Rough figures, taken from calculations and perturbed at random

Crystal & System & Functional & Diffusion barrier (within the (0 0 1) plane) [eV] \\
\hline
SiC & O_C + V_C complex in the 0 charge state, 4H & approximate r2SCAN & 3.25 \\